These notes report only estimates from a machine-learned model of what the named methods would give, not calculations or measurements. Some random noise has been added.

As for a tin–arsenic defect pair (Sn_Ge–As_Si) in zinc blende SiGe (F-43m, cubic, compositionally ordered alloy), the binding energy Eb (neutral pair from neutral constituents, energy released on pairing) with ML-estimated HSE06 comes out at 0.69 eV.
Q: What is the ML-estimated HSE06 binding energy (positive if they attract) (between neutral defects) for a pair made of Se on a lattice site and Au on a lattice site in diamond-cubic germanium? A: 1.49 eV.
According to ML-estimated HSE06, the complex binding energy for neutral defects (isolated defects minus complex) for N on Si's site next to vanadium on Ge's site in zinc-blende SiGe (F-43m, an ordered alloy) equals 2.1 eV.
The ML-estimated HSE06 number for the interstitial-to-cluster binding energy of the complex formed when a single N interstitial joins a monovacancy with three Se substituted in its first shell in diamond-cubic Ge (remark: all defects neutral) is about 1.49 eV.
Note on a Ta–Ru defect pair (Ta_Ge–Ru_i) in zincblende SiGe (ordered arrangement of the alloy atoms): binding energy (positive if they attract) (between neutral defects) with ML-estimated HSE06 is 1.5 eV.
ML-estimated HSE06 predicts the binding energy (positive if they attract) (between neutral defects) for the complex formed by Al replacing Ge and a Cr interstitial defect in zinc-blende SiGe (modeled as an ordered alloy) to be 1.2 eV.
The ML-estimated HSE06 number for the interstitial-to-cluster binding energy of the Nb_i defect trapped by a dopant-vacancy complex of composition SeV in diamond cubic Si (Fd-3m) (remark: all defects neutral) is 3.0 eV.
As for a single C interstitial held at a cluster of four C substituted next to a vacancy in elemental silicon-I, the neutral-interstitial binding energy with ML-estimated HSE06 comes out at about 2.74 eV.
Modelling a cluster of four Zn substituted next to a vacancy in diamond-cubic Ge (Fd-3m) after capturing the Zr_i defect with ML-estimated HSE06, one finds that the interstitial binding energy (relative to the existing neutral cluster and a distant neutral interstitial, positive if bound) is about 2.3 eV.
For Br on Ge's site next to interstitial Co in diamond-cubic Ge (Fd-3m), the binding energy for neutral defects (energy cost of separating the pair) at the ML-estimated HSE06 level of theory is about 1.9 eV.
Applied to Cr at a substitutional site complexed with Te at a substitutional site (CrGe–TeGe) in diamond-cubic germanium (Fd-3m), ML-estimated HSE06 gives the E_bind (neutral pair from neutral constituents, > 0 is attractive) as 2.0 eV.
Within ML-estimated HSE06, the total binding energy (fully separated minus clustered, neutral charge states throughout) for a vacancy with one Be and three Ga on neighbouring lattice sites in diamond-cubic Ge (Fd-3m, cubic) comes to 2.18 eV.
Estimated Eb (neutral pair from neutral constituents, positive = bound) for a Znᵢ-Ni(Si) pair in zincblende Si₀.₅Ge₀.₅ (an ordered alloy) (ML-estimated HSE06): about 2.0 eV.
Note that the ML-estimated HSE06 pair binding energy (positive = bound) for neutral defects for a manganese–aluminum defect pair (Mn_Si–Al_i) in zinc-blende SiGe (an ordered alloy) is 2.9 eV.
